Estimates, from a fitted model

For each compound: ML-estimated energy of formation [eV atom⁻¹]; ML-estimated volume per atom [Å³]
K₂NaGdCl₆ | -2.41, 28
Y0.8Pt0.2Os2 | -0.27, 17.1
RbC | 0.00, 29
CsH₂IO (space group Pm3̄m, #221) | -1.28, 25
InGe | 0.03, 25
Os₀.₉₉Re₀.₀₁O₄ | -0.85, 16.1
TeMo2O6 | -1.70, 14.7
MgSi | -0.10, 19.1
Ta₂H₁₅N₆I₇ | -0.53, 17.7
PO5 | -1.12, 14.7
Be1.9Pt0.1 | -0.13, 8.4
Si₃PdC₄ | -0.12, 11.0
NiSi₃ | -0.21, 14.7
Sc₆N₅ | -2.00, 12.3
Re2ZnIr6H4O22 | -1.13, 11.0
InIO (space group Pmmn, #59) | -1.30, 25
Pd₄Te | -0.24, 15.9
Na₂₁Br₈ | -0.92, 31
Nb₂H₁₅N₆Cl₇ | -0.72, 12.9
V₂Se₅ | -0.64, 21
NaZnN (space group F4̄3m, #216) | -0.23, 12.7
Zn3H10SO11 | -1.33, 9.4
Au₂Se₃Br₂Cl₄ | -0.28, 27
LiP₁₅ | -0.11, 21
Cs₃Tb₂Pd₂I₄Br₉ | -1.54, 38
InPd₃ | -0.48, 15.7
Cs₃Gd₂Br₉ | -2.20, 37
Rb₃Sr (space group Pm3̄m, #221) | 0.05, 83
CeSn₂ (space group P6/mmm, #191) | -0.67, 28
InAl₂Cu | -0.09, 17.4
Rb₂CrCl₆ | -1.68, 27
Al₀.₈₉B₁.₄Pt₀.₆ | -0.41, 10.6